Estimated by a model fitted to DFT

At the surrogate HSE06 level, a Cu interstitial paired with a K atom at an interstitial site in monoclinic HfO2 (remark: shallow levels aren't counted) shows a CBM-referenced depth of ε(0/-2) of 0.01 eV.
According to surrogate HSE06, a Pt atom occupying a Si site paired with an extra, interstitial Ni atom in silicon (remark: shallow levels aren't counted) has a 0/-1 level below the conduction band minimum of 0.32 eV.